La3Fe9Sb2 (Immm) by ML-DFT-r2SCAN => interband imaginary permittivity ε″ at 2 eV 19.8
Ta4CN3 (Fdd2) by ML-DFT-r2SCAN => interband imaginary permittivity ε″ at 2 eV 20.4
Sc3Nb3Ru10B4 (Amm2) by ML-DFT-r2SCAN => interband imaginary permittivity ε″ at 2 eV 26.0
Sr3ZnIn6GeAu2 (P6_3/mmc) by ML-DFT-r2SCAN => interband imaginary permittivity ε″ at 2 eV 21.9
TiTaAuSi2 (P-1) by ML-DFT-r2SCAN => interband imaginary permittivity ε″ at 2 eV 20.4
Mn3NiRh2As3 (Amm2) by ML-DFT-r2SCAN => interband imaginary permittivity ε″ at 2 eV 18.7
Sc6CoAsPN (Cmcm) by ML-DFT-r2SCAN => interband imaginary permittivity ε″ at 2 eV 13.0
Ca4NS (P2/m) by ML-r2SCAN+rVV10 => interband imaginary permittivity ε″ at 2 eV 2.25
Ca8ZnBa2 (C2/m) by ML-DFT-r2SCAN => interband imaginary permittivity ε″ at 2 eV 6.04
Sc3Pd2In4 (C2/m) by ML-DFT-r2SCAN => interband imaginary permittivity ε″ at 2 eV 18.0
YAsSe (I4/mmm) by ML-DFT-r2SCAN => interband imaginary permittivity ε″ at 2 eV 3.95
InCo4Ni4SnGe6Pd4 (P1) by ML-DFT-r2SCAN => interband imaginary permittivity ε″ at 2 eV 20.8
Ni2Pd2Pt (R-3m) by ML-DFT-r2SCAN => interband imaginary permittivity ε″ at 2 eV 19.2
VCoSi2 (C2/c) by ML-DFT-r2SCAN => interband imaginary permittivity ε″ at 2 eV 18.5
ThSc2Co9 (P31m) by ML-DFT-r2SCAN => interband imaginary permittivity ε″ at 2 eV 25.2
Mg2Al4B10P (Cmmm) by ML-DFT-r2SCAN => interband imaginary permittivity ε″ at 2 eV 10.6
La4Mg2CdIn (C2/m) by ML-DFT-r2SCAN => interband imaginary permittivity ε″ at 2 eV 20.9
Mo4AuC2 (Cmcm) by ML-DFT-r2SCAN => interband imaginary permittivity ε″ at 2 eV 25.7
VRhAl2 (P4/mmm) by ML-DFT-r2SCAN => interband imaginary permittivity ε″ at 2 eV 21.9
Ba2Pd6InSi (R-3m) by ML-DFT-r2SCAN => interband imaginary permittivity ε″ at 2 eV 17.1
LaCu3Si (I4mm) by ML-DFT-r2SCAN => interband imaginary permittivity ε″ at 2 eV 13.9
Ca2CuNiN2 (Pmmm) by ML-DFT-r2SCAN => interband imaginary permittivity ε″ at 2 eV 4.53
ZrAlTl2Ni8 (Pm) by ML-DFT-r2SCAN => interband imaginary permittivity ε″ at 2 eV 20.2
Ta5Se7 (C2/m) by ML-DFT-r2SCAN => interband imaginary permittivity ε″ at 2 eV 12.8